Neural-network predictions for possibly hypothetical materials:

According to ML-r2SCAN+rVV10, SnKCl6 in C2/m, no. 12 has a hole effective mass of 5 m_0.